compound & symmetry & case & theory & percent of heat-carrying phonon scattering due to four-phonon processes \\
\hline
Sr$_{2}$ZnSbAs & #11 & T/K = 300 & ML-r²SCAN+rVV10 & 10 \\
Mg$_{3}$InP$_{3}$ & #62 & T/K = 300 & ML-r2SCAN & 13 \\
Cu2ZnSiS2Se2 & C2 & at 300 K & ML-r2SCAN & 12 \\
Nd$_{3}$UO$_{6}$F$_{3}$ & #176 & T/K = 300 & ML-r2SCAN & 7 \\
Mg2Sn2N3P & C2 & at 300 K & ML-r2SCAN & 3.5 \\
BaCaZnAs$_{2}$ & #36 & T/K = 300 & ML-r²SCAN+rVV10 & 7 \\
LaTm$_{2}$Lu$_{3}$Ti$_{4}$O$_{17}$ & #156 & T/K = 300 & ML-r2SCAN & 15 \\
Ba2TeO5 & C2/c & at 300 K & ML-r2SCAN & 15 \\